formula & functional & n-SBH [eV] \\
\hline
CuPd (110) bonded to Al2O3 (0001) (corundum structure) & ML-r2SCAN+rVV10 with HSE06 band edges & 5.46 \\
Sb (0001) bonded to AlF3 (10−10) (rhombohedral trifluoride structure) & ML-r2SCAN+rVV10 with HSE06 band edges & 2.19 \\
V(110) on SiO2(110) (rutile structure) & ML-r2SCAN+rVV10 with HSE06 band edges & 3.48 \\
Cr (110) bonded to GeO2 (100) (rutile structure) & ML-r2SCAN+rVV10 with HSE06 band edges & 0.18 \\
Pt (001) bonded to Bi2O3 (−101) (bismite structure) & ML-r2SCAN+rVV10 with HSE06 band edges & 1.93 \\
V (110) bonded to Li2SiO3 (100) (lithium metasilicate structure) & ML-r2SCAN+rVV10 with HSE06 band edges & 1.98 \\
Cu (001) bonded to ZrO2 (110) (polar orthorhombic hafnia structure) & ML-r2SCAN+rVV10 with HSE06 band edges & 2.14 \\
K(110) on MgCO3(10−14) (calcite structure) & ML-r2SCAN+rVV10 with HSE06 band edges & 1.08 \\
Pt3Sn (111) bonded to ThO2 (111) (fluorite structure) & ML-r2SCAN+rVV10 with HSE06 band edges & 3.14 \\
Al (001) bonded to MgTiO3 (10−14) (ilmenite structure) & ML-r2SCAN+rVV10 with HSE06 band edges & 0.73 \\
Os(0001) on BaF2(111) (fluorite structure) & ML-r2SCAN+rVV10 with HSE06 band edges & 3.66 \\
CuZn (110) bonded to Al2O3 (11−20) (corundum structure) & ML-r2SCAN+rVV10 with HSE06 band edges & 3.24 \\
Zn (0001) bonded to SnO2 (100) (rutile structure) & ML-r2SCAN+rVV10 with HSE06 band edges & -0.60 \\
In(101) on MgF2(101) (rutile structure) & ML-r2SCAN+rVV10 with HSE06 band edges & 2.68 \\
Cd (0001) bonded to SrHfO3 (001) (orthorhombic perovskite structure) & ML-r2SCAN+rVV10 with HSE06 band edges & 2.02 \\
Mo (110) bonded to Sn-terminated CaSnO3 (010) (orthorhombic perovskite structure) & ML-r2SCAN+rVV10 with HSE06 band edges & 0.72 \\